# Predictions of a model fitted to DFT for materials that may not exist

ML-r²SCAN run on Ba2Rh3O8 (C2/m), (110) surface, from the bulk band edges finished: valence band maximum below the vacuum level = 3.83 eV
ML-r²SCAN run on orthorhombic SnRhF7(101) (Imma), from the bulk band edges finished: valence band maximum below the vacuum level = 8.28 eV
ML-HSE06 run on orthorhombic W3Lu2Se12(100) (Pbcn), from the bulk band edges finished: valence band maximum below the vacuum level = 6.19 eV
ML-HSE06 run on monoclinic Ba6Te5S(131) (C2/m), from the bulk band edges finished: valence band maximum below the vacuum level = 4.73 eV
ML-HSE06 run on orthorhombic Tl2Ge2Te5(120) (Pna2_1), from the bulk band edges finished: valence band maximum below the vacuum level = 5.14 eV
ML-HSE06 run on monoclinic RbTaO3 (rubidium tantalate) (C2/m), (310)-oriented surface, from the bulk band edges finished: valence band maximum below the vacuum level = 6.78 eV
ML-r²SCAN+rVV10 run on orthorhombic Hg2MgS3(010) (Cmc2_1), from the bulk band edges finished: valence band maximum below the vacuum level = 6.30 eV
ML-r²SCAN+U run on tetragonal CrHfSbO6(110) (P4_2nm), from the bulk band edges finished: valence band maximum below the vacuum level = 7.38 eV
ML-HSE06 run on trigonal TaRbTeO6(10-10) (P-31c), from the bulk band edges finished: valence band maximum below the vacuum level = 7.51 eV
ML-r²SCAN run on monoclinic As2O5 (diarsenic pentoxide) (C2/m), (001)-oriented surface, from the bulk band edges finished: valence band maximum below the vacuum level = 9.74 eV
ML-r²SCAN+rVV10 run on trigonal Mg2BaTe2(10-11) (P-3m1), from the bulk band edges finished: valence band maximum below the vacuum level = 3.13 eV
ML-r²SCAN run on MoO3 (P212121), (001) surface, from the bulk band edges finished: valence band maximum below the vacuum level = 8.43 eV
ML-r²SCAN run on SnGeS3 (C2/m), (001) surface, from the bulk band edges finished: valence band maximum below the vacuum level = 5.59 eV
ML-HSE06 run on rhombohedral MgP2N4(0001) (R-3), from the bulk band edges finished: valence band maximum below the vacuum level = 6.27 eV
ML-HSE06 run on orthorhombic Cr2BaO4(001) (Pnma), from the bulk band edges finished: valence band maximum below the vacuum level = 5.27 eV
ML-r²SCAN+rVV10 run on Al2InTe9As3 (P-1), (110) surface, from the bulk band edges finished: valence band maximum below the vacuum level = 5.29 eV
ML-r²SCAN+rVV10 run on Fr2TiBr6 (Fm-3m), (211) surface, from the bulk band edges finished: valence band maximum below the vacuum level = 6.61 eV
ML-r²SCAN+rVV10 run on monoclinic RuTl2Cl4F2(11-2) (C2/m), from the bulk band edges finished: valence band maximum below the vacuum level = 6.27 eV
ML-HSE06 run on BiRhWO6 (P3), (10-13) surface, from the bulk band edges finished: valence band maximum below the vacuum level = 6.73 eV
ML-r²SCAN run on orthorhombic VTa2N5(001) (Pnma), from the bulk band edges finished: valence band maximum below the vacuum level = 6.22 eV
ML-r²SCAN run on HfNb2O7 (Pnna), (010) surface, from the bulk band edges finished: valence band maximum below the vacuum level = 8.25 eV
ML-r²SCAN run on GdIn3O6 (R3), (11-20) surface, from the bulk band edges finished: valence band maximum below the vacuum level = 6.76 eV
ML-r²SCAN run on monoclinic MgNdB5O10(001) (P2_1/c), from the bulk band edges (remark: 4f levels left out) finished: valence band maximum below the vacuum level = 7.48 eV
ML-HSE06 run on orthorhombic VRa2O4(201) (Pbam), from the bulk band edges finished: valence band maximum below the vacuum level = 3.58 eV